Machine-learning estimates, not calculations

- alpha-quartz germanium oxide, silicon-for-germanium substitution complexed with a tin-for-germanium substitution (Si_Ge–Sn_Ge): surrogate hybrid DFT (HSE06) (remark: shallow levels aren't counted) (+/0) CTL above the VBM 0.23 eV
- sapphire (aluminium oxide), iron-for-aluminum substitution complexed with a magnesium-for-aluminum substitution (Fe_Al–Mg_Al): surrogate hybrid DFT (HSE06) (remark: shallow levels aren't counted) (-/2-) CTL above the VBM 4.77 eV
- zinc-blende GaAs [F-43m], Se on As's site next to Zr on Ga's site: ML-estimated hybrid DFT (HSE06) (remark: shallow levels aren't counted) (2+/0) CTL above the VBM 1.1 eV
- wurtzite aluminum nitride [P63mc, hexagonal], arsenic-for-aluminum substitution complexed with a carbon-for-aluminum substitution (As_Al–C_Al): ML-predicted hybrid DFT (HSE06) (remark: shallow levels aren't counted) (3+/+) CTL above the VBM 2.35 eV
- monoclinic HfO2 [P21/c], Zr on Hf's site next to interstitial Ni: estimated hybrid DFT (HSE06) (remark: shallow levels aren't counted) acceptor ionization energy (0/-) 5.2 eV
- low quartz (silicon dioxide), iodine-for-oxygen substitution complexed with an interstitial copper atom (I_O–Cu_i): surrogate hybrid DFT (HSE06) (remark: shallow levels aren't counted) acceptor ionization energy (0/-) 7.57 eV
- 2H-tungsten disulphide, nitrogen-for-sulfur substitution complexed with a titanium-for-tungsten substitution (N_S–Ti_W): surrogate hybrid DFT (HSE06) (remark: shallow levels aren't counted) acceptor ionization energy (0/-) 0.06 eV
- β-gallia [C2/m, monoclinic], iron-for-gallium substitution complexed with an interstitial fluorine atom (Fe_Ga–F_i): ML-estimated hybrid DFT (HSE06) (remark: shallow levels aren't counted) (+/0) CTL above the VBM 0.67 eV
- 4H-silicon carbide, boron-for-carbon substitution complexed with a platinum-for-silicon substitution (B_C–Pt_Si): ML-hybrid DFT (HSE06) (remark: shallow levels aren't counted) acceptor ionization energy (0/-) 1.4 eV
- hexagonal gallium(III) nitride, silicon-for-gallium substitution complexed with a nitrogen-site vacancy (Si_Ga–V_N): surrogate hybrid DFT (HSE06) (remark: shallow levels aren't counted) (4+/2+) CTL above the VBM 0.1 eV
- bixbyite indium sesquioxide [Ia-3, cubic], scandium-for-indium substitution complexed with a silicon-for-indium substitution (Sc_In–Si_In): ML-predicted hybrid DFT (HSE06) (remark: shallow levels aren't counted) (2+/+) CTL above the VBM 0.52 eV
- cubic diamond (carbon), sulfur at a substitutional site complexed with an interstitial nitrogen atom (S_C–N_i): surrogate hybrid DFT (HSE06) (remark: shallow levels aren't counted) acceptor ionization energy (0/-) 4.62 eV
- m-zirconium oxide, silicon-for-oxygen substitution complexed with an oxygen-site vacancy (Si_O–V_O): ML-predicted hybrid DFT (HSE06) (remark: shallow levels aren't counted) (2+/0) CTL above the VBM 2.84 eV
- diamond cubic silicon, arsenic at a substitutional site complexed with molybdenum at a substitutional site (As_Si–Mo_Si): ML-estimated hybrid DFT (HSE06) (remark: shallow levels aren't counted) (+/0) CTL above the VBM 1.02 eV
- rutile titania, lithium-for-titanium substitution complexed with a strontium-for-titanium substitution (Li_Ti–Sr_Ti): ML-estimated hybrid DFT (HSE06) (remark: shallow levels aren't counted) (3-/5-) CTL above the VBM 1.21 eV
- monoclinic IGZO [P2/m, monoclinic], sulfur-for-oxygen substitution complexed with a gallium-site vacancy (S_O–V_Ga), modeled as an ordered alloy: ML-estimated hybrid DFT (HSE06) (remark: shallow levels aren't counted) (3+/2+) CTL above the VBM 1.39 eV
- monoclinic ordered Hf0.5Zr0.5O2 [Pc, monoclinic], oxygen antisite on the zirconium site complexed with an interstitial potassium atom (O_Zr–K_i), modeled as an ordered alloy: ML-hybrid DFT (HSE06) (remark: shallow levels aren't counted) (2-/3-) CTL above the VBM 4.02 eV
- wurtzite ZnO [P63mc], Ag on Zn's site next to Te on O's site: ML-predicted hybrid DFT (HSE06) (remark: shallow levels aren't counted) (3+/+) CTL above the VBM 0.36 eV
- zircon-type hafnium orthosilicate, rhenium-for-hafnium substitution complexed with a hafnium-site vacancy (Re_Hf–V_Hf): surrogate hybrid DFT (HSE06) (remark: shallow levels aren't counted) (2-/3-) CTL above the VBM 3.77 eV
- beta-silicon nitride, magnesium-for-silicon substitution complexed with a rhenium-for-silicon substitution (Mg_Si–Re_Si): ML-predicted hybrid DFT (HSE06) (remark: shallow levels aren't counted) (+/0) CTL above the VBM 0.64 eV
- hexagonal boron nitride, lanthanum-for-boron substitution complexed with an interstitial lithium atom (La_B–Li_i): ML-estimated hybrid DFT (HSE06) (remark: shallow levels aren't counted) (+/0) CTL above the VBM 3.98 eV
- 2H-WSe2 [P63/mmc], Nb on W's site next to Si on W's site: surrogate hybrid DFT (HSE06) (remark: shallow levels aren't counted) (-/2-) CTL above the VBM 0.88 eV
- molybdenite (molybdenum(IV) sulfide) [P63/mmc, hexagonal], calcium-for-molybdenum substitution complexed with an oxygen-for-sulfur substitution (Ca_Mo–O_S): surrogate hybrid DFT (HSE06) (remark: shallow levels aren't counted) acceptor ionization energy (0/-) 0.32 eV
- sinoite (disilicon dinitride oxide), copper-for-silicon substitution complexed with a phosphorus-for-oxygen substitution (Cu_Si–P_O): ML-estimated hybrid DFT (HSE06) (remark: shallow levels aren't counted) (2-/3-) CTL above the VBM 4.13 eV